Estimates for ideal, clean interfaces

| Crystal | Method | Remark | Work of separation [J/m^2] |
|---|---|---|---|
| Fm-3m Th(110) on P63/mmc Tm(10-11) | surrogate r²SCAN+rVV10 | - | 2.2 |
| cubic ZrRu(100)/orthorhombic PtGe2(101) stack | surrogate r²SCAN+rVV10 | - | 3.8 |
| Ce(001) in contact with YF3(111) (β-YF3 structure) | surrogate r²SCAN+rVV10 | this method failed a lab check: a work of adhesion's change between two substrates | 1 |
| monoclinic Ga2S3(010)/cubic ZrO2(111) stack | surrogate r²SCAN+rVV10 | - | 0.5 |
| hexagonal ScB2(10-11)/B1 NdTe(100) stack | surrogate r²SCAN+rVV10 | - | 1.7 |
| α-BaCu2Se2(101)/NaCl-type LiI(111) stack | surrogate r²SCAN+rVV10 | - | 0.8 |
| V(110) on ScN(001) (rock salt structure) | surrogate r²SCAN+rVV10 | this method failed its lab check | 2.5 |
| cubic YH2(111)/tetragonal Ba2ZrO4(110) stack | surrogate r²SCAN+rVV10 | this method failed a lab check: work of separation | 0.9 |
| orthorhombic Sb2S3(100)/orthorhombic YCrO3(001) stack | surrogate r²SCAN+rVV10 | - | 0.8 |
| bct In(001)/zinc-blende BN(110) stack | surrogate r²SCAN+rVV10 | this method failed a lab check: work of separation | 0.4 |
| cubic InP(111)A/rhombohedral Ge4As2Te7(0001) stack | surrogate r²SCAN+rVV10 | - | 0.4 |
| hexagonal GaN(10-10)/InSe(0001) [P63/mmc] stack | surrogate r²SCAN+rVV10 | - | 0.4 |
| tetragonal CuAl2(110)/cubic PbS(110) stack | surrogate r²SCAN+rVV10 | this method failed a lab check: work of separation | 1 |
| Co(0001) in contact with PtSi(111) (MnP structure) | surrogate r²SCAN+rVV10 | this method has passed no lab check, and failed one on pairs that react | 3.3 |
| Pnma CoB(210) on Pm-3m Pd3Sn(100) | surrogate r²SCAN+rVV10 | - | 3.9 |
| F-43m GaAs(110) on I4mm BaSrTi2O6(100) [perovskite (110)] | surrogate r²SCAN+rVV10 | - | 1.2 |